At the ML-DFT-r2SCAN level, AgSnTiO5 (No. 15) shows an average electron effective mass of 7.8 m_0.

According to ML-DFT-r2SCAN, K2BaCd2H8 (No. 166) has an average electron effective mass of 0.67 m_0.

According to ML-r²SCAN+rVV10, C24H22FeMn4Ta2 (No. 2) has an average electron effective mass of 8.9 m_0.

At the ML-DFT-r2SCAN level, CuBe2InSe4 (I-42m) shows an average electron effective mass of 0.213 m_0.

According to ML-r²SCAN+rVV10, K3NaAlCdAs3 (No. 4) has an average electron effective mass of 0.176 m_0.

According to ML-r²SCAN+rVV10, C3H9Cl3GaSb (No. 161) has an average electron effective mass of 1.57 m_0.

At the ML-DFT-r2SCAN level, GdZrSbO6 (No. 163) shows an average electron effective mass of 0.85 m_0.

At the ML-DFT-r2SCAN level, CaBiO2I (No. 63) shows an average electron effective mass of 0.70 m_0.

According to ML-r²SCAN+rVV10, Cs3Na2PuCl9 (No. 55) has an average electron effective mass of 19.9 m_0.

At the ML-r²SCAN+rVV10 level, Na3LaAc2S6 (No. 12) shows an average electron effective mass of 0.70 m_0.

According to ML-r²SCAN+rVV10, Ba16Sn7CS32 (P1) has an average electron effective mass of 1.02 m_0.

According to ML-r²SCAN+rVV10, YSbBr3 (P-3) has an average electron effective mass of 1.09 m_0.

At the ML-r²SCAN+U level, Cs2Zr2MnFeF15 (No. 2) shows an average electron effective mass of 41 m_0.

At the ML-r²SCAN+U level, ZnPtV2O8 (No. 12) shows an average electron effective mass of 2.01 m_0.

According to ML-DFT-r2SCAN, NaLaSbH (No. 129) has an average electron effective mass of 0.41 m_0.

According to ML-DFT-r2SCAN, Gd12Ge5O28 (No. 1) has an average electron effective mass of 0.60 m_0.